Surrogate-model predictions

According to ML-predicted r2SCAN+rVV10, I4$_{1}$/amd Sn (101) grown on Cmc2$_{1}$ BaMgF$_{4}$ (010) (remark: this method failed a lab check: work of separation) has an ideal work of separation (W$_{sep}$) of 0.27 J/m2.